Crystal	Space group	Theory	Plasma frequency [eV]
BaFe2GePt2	P2_1/m, no. 11	ML-r²SCAN	2.59